HfPt3/BeTe(001) by ML-r2SCAN with HSE06 band edges (remark: this method failed a lab check) => n-type Schottky barrier 1.96 eV
Sr3MgSb2O9 (space group P63/mmc) by ML-r2SCANh => static dielectric constant ε_0 20.2